According to ML-r²SCAN+U, orthorhombic FePd2TaO8 (Immm, orthorhombic) has a bulk modulus of 226 GPa. At the ML-DFT-r2SCAN level, monoclinic Fe5Ni8Rh4 (Pm, monoclinic) shows a bulk modulus of 210 GPa. According to ML-r²SCAN+rVV10, Pb3Sb2Te2S4 (P212121) has a bulk modulus of 31.7 GPa. At the ML-r²SCAN+rVV10 level, monoclinic Y15HfAg3Sn5Se36 (P2_1, monoclinic) shows a bulk modulus of 54 GPa. At the ML-r²SCAN+U level, triclinic CoNb3(PO4)6 (P1, triclinic) shows a bulk modulus of 60 GPa. According to ML-DFT-r2SCAN, tetragonal CaN4P3 (P4/mmm, tetragonal) has a bulk modulus of 117 GPa. At the ML-DFT-r2SCAN level, orthorhombic Hf2TiRh3 (Immm, orthorhombic) shows a bulk modulus of 192 GPa. According to ML-DFT-r2SCAN, orthorhombic La3Y2NiSn4Pd12 (Cmmm, orthorhombic) has a bulk modulus of 110 GPa. At the ML-r²SCAN+rVV10 level, monoclinic Sc6Sb3AsP2 (C2/m, monoclinic) shows a bulk modulus of 85 GPa. According to ML-r²SCAN+rVV10, monoclinic C6H11N2O4P (P2_1, monoclinic) has a bulk modulus of 17.2 GPa. According to ML-DFT-r2SCAN, Ir2Zn (Fm-3m) has a bulk modulus of 267 GPa. According to ML-DFT-r2SCAN, rhombohedral CoMnN2 (R3m, rhombohedral) has a bulk modulus of 161 GPa. At the ML-DFT-r2SCAN level, Sc2Cu3Sn3 (Pmmm) shows a bulk modulus of 92 GPa. According to ML-DFT-PBEsol, monoclinic ZnPd5Sn2Bi2Se4 (C2, monoclinic) has a bulk modulus of 85 GPa. At the ML-DFT-PBEsol level, ZrSnGe (P4/nbm) shows a bulk modulus of 102 GPa. At the ML-DFT-r2SCAN level, tetragonal Li3NbS4 (I-42m, tetragonal) shows a bulk modulus of 29.3 GPa.